Crystal	Space group	Case	Theory	Remark	Result
Sr-Sn compound Sr2Sn	Pnma, No. 62	substitutional Al on the Sn site (Al_Sn), at the chemical potential limit most favorable to the defect	ML-r2SCAN with HSE06 band edges	further charges may be stable	defect formation energy E^f for a mid-gap Fermi level 0.39 eV
BaLaMg6	Amm2	-	ML-r²SCAN	-	room-temperature resistivity 67 uOhm cm
Zn2Bi2SiS6	Cc	-	ML-r2SCAN+rVV10	-	bulk elastic modulus 35.7 GPa
amorphous Si18Ge24Se58	-	-	ML-r2SCAN with HSE06's shift	a learned potential made the glass; this method failed a lab check	estimated Tauc gap energy ET 1.55 eV